Machine-learning estimates, not calculations

Calculations on substitutional Na on the Ga site and a single Mg atom replacing Ga side by side in beta-Ga2O3 [C2/m] with ML-HSE06 (remark: shallow levels aren't counted) yield a transition level below conduction band (+1/0) of 3.47 eV.